A fitted model's guesses for possibly hypothetical materials (not calculations)

According to ML-r²SCAN+rVV10, the (112) tetragonal LiInSn2P4 surface [I-4] has a specific surface energy of 0.88 J/m2. According to ML-r²SCAN+rVV10, a dilute solid solution of molybdenum in hexagonal Pt [P6_3/mmc] has a heat of solution ΔH_sol from the pure element of -1.70 eV. At the ML-r²SCAN+rVV10 with HSE06 band edges level, a MgS(100)/SrN2O6(111) junction shows a valence band step from SrN2O6 to MgS of 3.95 eV. According to ML-r2SCAN, a neutral manganese monovacancy (V_{Mn}) in triclinic Mn2CuBe7 [P1] (Mn-rich) has an energy of formation of 1.81 eV. According to ML-r2SCAN, La12Mg3Fe5Si [P4/mmm] has an average linear thermal expansion coefficient at 300 K of 12.6 ppm/°C. According to ML-r2SCAN, Cs3Li2ScCl2F6 [P-3m1] has a high-frequency dielectric constant of 2.40. At the ML-r²SCAN+rVV10 with HSE06 band edges level, a film of Bi(01-12) on AlGaAs2(112) [zincblende (110)], fit 2 (remark: this method failed a lab check) shows an electron injection barrier of 1.05 eV. At the ML-r2SCAN level, SiPd2 [I4/mmm] shows an unscreened plasma frequency of 6.64 eV. At the ML-r2SCAN level, an amorphous SiO2/HfO2 gate stack with 50% Nb–50% Tm oxide dipole layer (remark: a learned potential made the glass; this method failed a lab check; the HfO2 is largely crystalline) shows a Vth change of -0.078 V. According to an ML model of a learned potential, amorphous As61La32Ti7 oxide has a density ρ of 4.63 g cm⁻³. At the ML-r²SCAN and HSE06 level, hexagonal K9Fe2Sb3Se15 [P6_3/m] shows a high-frequency dielectric constant of 4.84. According to ML-r²SCAN+rVV10, amorphous As23Ge28Te49 (remark: a learned potential made the glass) has a modulus of elasticity in tension of 23.8 GPa. According to ML-r²SCAN+rVV10 with HSE06 band edges, a Cu3Au(111) coating on Li3PO4(010) (lithiophosphate type) has an electron injection barrier of 4.56 eV. According to ML-r²SCAN+rVV10, Ca2LaNaTe4 [C2/c] has an electron effective mass of 0.45 m_0. According to ML-r²SCAN+rVV10, amorphous Sb59P28Ti13 oxide (remark: a learned potential made the glass) has a density ρ of 4.62 g cm⁻³. According to ML-r²SCAN+rVV10, Im-3m Li(110) on Pna21 BiInO3(100) (remark: this method failed a lab check) has a work of separation of 2.65 J/m2. At the ML-r²SCAN+rVV10 level, amorphous As16Sb18Ge12Te54 (remark: a learned potential made the glass) shows a modulus of elasticity in tension of 21.6 GPa. At the ML-DD-RSH-CAM with spin-orbit coupling level, BeZn2Ge3As6 [Fdd2] shows an estimated energy gap of 1.13 eV. At the ML-r²SCAN+rVV10 level, the PtSe2(0001)/Ti5Se4(110) interface (remark: this method failed a lab check) shows a work of separation of 0.65 J/m2. According to ML-HSE06, an antimony substitutional on tin (Sb_{Sn}) in orthorhombic Ga4SnO7 [Pmn2_1] (remark: further charges may be stable) has a (0/-) defect level above the top of the valence band of 3.26 eV. At the ML-r²SCAN on a learned potential's paths level, lithium hopping between interstitial positions in triclinic K2Li2SiO4 [P-1] (ion charge: 2, path: the easiest) shows a migration barrier Em of 0.38 eV. According to ML-r²SCAN+rVV10, monoclinic FeCrS4 [P2/m] has a rigidity modulus of 35.9 GPa. According to ML-r2SCAN, rhombohedral AgBiTi2O6 [R3] has a rigidity modulus of 43.5 GPa. At the ML-r2SCAN level, a neutral sulfur monovacancy (V_{S}) in tetragonal Ba4CaSn5S15 [P4/mmm] (S-rich) shows an energy of formation of 0.84 eV.